compound, space group, system, functional, result
Ga4Co5Al, P4/mmm, -, ML-DFT-r2SCAN, elastic constant C33 274 GPa
In8Li4Sr, I4/mmm, -, ML-DFT-r2SCAN, ħω_p (max) 5.45 eV
TlCdTeSeCl2, P1, -, ML-r2SCAN+rVV10, dE_g/dP -74 meV/GPa
SrCuIn5, P4/mmm, -, ML-DFT-r2SCAN, density of states at the Fermi level 0.410 per eV per atom
lanthanum metaborate, I-4m2, T = 300 K, ML-DFT-r2SCAN, LTC along the c-axis 7.2 W m⁻¹ K⁻¹
La4Cu3MoO12, P21/m, -, ML-DFT-r2SCAN, inverse volume compressibility 116 GPa
In2Al6As7P, Cmc21, "neutral arsenic vacancy, As-rich regime", ML-DFT-r2SCAN, formation energy without structural relaxation 4.38 eV
In2AsS, P4/mmm, -, ML-DFT-r2SCAN, imaginary part of the interband dielectric function at 3 eV 16.0
Zr2Hf3Ba6TeO18, P-1, -, ML-DFT-r2SCAN, net spin moment 0.000 μ_B/atom
WMoGdNaO8, I-4, -, ML-DFT-r2SCAN, gap to the next-higher conduction band in the same spin channel 0.09 eV
PdCu3Ni4, I4/mmm, -, ML-DFT-r2SCAN, L* (CIELAB colour) 84.3
monoclinic TiS3 (001)/monoclinic ScNbO4 (110) stack, -, -, ML-r2SCAN+rVV10, potential step due to the interface dipole -0.36 eV
SrSc2O4, P4122, -, ML-DFT-r2SCAN, magnitude of the hydrostatic piezoelectric strain constant 0.06 pC/N
La2GdAl6Bi3Cl4O16, P-1, -, ML-r2SCAN+rVV10 shifted to the HSE06 gap, α_dir(589 nm) 0.0 per μm
CsB9H14, P-1, -, ML-DFT-r2SCAN, valence-band Fröhlich constant 10.3
ZnCO2, R-3m, -, ML-DFT-r2SCAN, non-SOC r2SCAN band gap 3.05 eV